Estimates for ideal, clean interfaces

crystal & method & remark & result \\
\hline
Ni (100) [Fm-3m]/InSb (110) [F-43m] junction & surrogate r2SCAN+rVV10 & this method failed a lab check: work of separation & interface separation energy 2.4 J m-2 \\
LaCu2 (10-11) [P6/mmm]/Bi2TeO5 (100) [Aem2] junction & surrogate r2SCAN+rVV10 & this method failed a lab check: work of separation & interface separation energy 1.2 J m-2 \\
TiRe (111) [Pm-3m]/Sb2Te (0001) [P-3m1] junction & surrogate r2SCAN+rVV10 & - & interface separation energy 3.4 J m-2 \\
PdCoO2 (01-12) [R-3m]/OsAs2 (010) [Pnnm] junction & surrogate r2SCAN+rVV10 & this method failed a lab check: work of separation & interface separation energy 1.5 J m-2 \\
ErAs (100) [Fm-3m]/NbO (100) [Pm-3m] junction & surrogate r2SCAN+rVV10 & - & interface separation energy 3 J m-2 \\
SnO2 (100) [P4_2/mnm]/Na2S (110) [Fm-3m] junction & surrogate r2SCAN+rVV10 & - & interface separation energy 1.1 J m-2 \\
Fm-3m Rh(111) on Pnma CaSc2O4(001) & surrogate r2SCAN+rVV10 & this method failed a lab check: work of separation & interface separation energy 1.6 J m-2 \\
NaBr (100) [Fm-3m]/CsAu (110) [Pm-3m] junction & surrogate r2SCAN+rVV10 & - & interface separation energy 0.3 J m-2 \\
AuSn (10-11) [P6_3/mmc]/Th (111) [Fm-3m] junction & surrogate r2SCAN+rVV10 & - & interface separation energy 2.6 J m-2 \\
Pnma Ni2Ge(100) on Pm-3m HoHg(110) & surrogate r2SCAN+rVV10 & - & interface separation energy 2.8 J m-2 \\
I4/mmm Pt2Si(101) on Cmcm Fe3Al2Si4(010) & surrogate r2SCAN+rVV10 & - & interface separation energy 2.9 J m-2 \\
AlSb (100) [F-43m]/RuTe2 (100) [Pa-3] junction & surrogate r2SCAN+rVV10 & - & interface separation energy 1.5 J m-2 \\
Ti3Al (10-10) [P6_3/mmc]/HfB2 (10-11) [P6/mmm] junction & surrogate r2SCAN+rVV10 & - & interface separation energy 4.2 J m-2 \\
Y5Si3 (0001) [P6_3/mcm]/Ir (100) [Fm-3m] junction & surrogate r2SCAN+rVV10 & - & interface separation energy 5.1 J m-2 \\
Pb (111) on top of Co-terminated CoSi (111) & surrogate r2SCAN+rVV10 & this method has passed no lab check, and failed one on pairs that react & work of interfacial separation per unit area 1.6 J m-2 \\
ZrB12 (100) [Fm-3m]/SrN2O6 (100) [Pa-3] junction & surrogate r2SCAN+rVV10 & this method failed a lab check: work of separation & interface separation energy 0.9 J m-2 \\